Machine-learning estimates, not calculations

Ag (111) [Fm-3m] grown on TlAgTe (001) [Pnma] / ML-r²SCAN+rVV10 (remark: this method failed a lab check: work of separation) / work of separation: 1.14 J m-2
Ir (111) [Fm-3m] grown on BaZnF4 (110) [Cmc21] / ML-r²SCAN+rVV10 (remark: this method failed a lab check: work of separation) / work of separation: 0.64 J m-2